{"formula": "KZnGa3P4", "sg": "P3m1", "case": "zinc on the potassium site", "xc": "ML-r²SCAN with HSE06 band edges", "remark": "further charges may be stable", "transition level above valence band (0/-1) [eV]": 0.85}
{"formula": "RuAl(110)/Sc₂Si₂O₇(111) (thortveitite structure) stack", "xc": "ML-r²SCAN+rVV10 with HSE06 band edges", "electron barrier [eV]": 2.20}
{"formula": "Ra₄Hf₃ZrO₁₂", "sg": "P4/mmm", "xc": "ML-G0W0 with spin-orbit coupling", "estimated band gap [eV]": 5.25}
{"formula": "LaInO₃/KNbO₃ heterojunction grown on SrHfO₃(001)", "xc": "an ML model of a dielectric-dependent hybrid+SOC", "remark": "this method failed a lab check", "hole barrier from the first layer into the second [eV]": -0.18}
{"formula": "Pt(111)/RhSi(110) (FeSi structure) stack", "xc": "ML-r²SCAN+rVV10", "remark": "this method failed a lab check", "work of separation [J/m²]": 3.79}
{"formula": "1L-PtTe₂ on an IrTe₂ electrode", "xc": "ML-r²SCAN+rVV10", "unrelaxed work of separation [J/m²]": 0.53}
{"formula": "LaTi4In3N4O8", "sg": "R-3", "xc": "ML-r2SCAN", "formation energy [eV per atom]": -2.25}
{"formula": "NdScO₃(001) (Pnma) on top of WS₂(0001) (P6₃/mmc)", "xc": "ML-r²SCAN+rVV10", "remark": "this method failed a lab check", "work of separation [J/m²]": 0.41}